Al9Zn3Ag16Au4 (Pmm2) by ML-r2SCAN meta-GGA → reflectance at 650 nm 70.4 %
MgIn2B12Ir12 (P3m1) by ML-r2SCAN meta-GGA → reflectance at 650 nm 47.1 %
PdPt2Ga2 (R-3m) by ML-r2SCAN meta-GGA → reflectance at 650 nm 60.6 %
Sr2IrZn16 (R3m) by ML-r2SCAN meta-GGA → reflectance at 650 nm 67.3 %